Fe7Si3 (P63mc) (room temperature) — ML-estimated Debye temperature: 680 K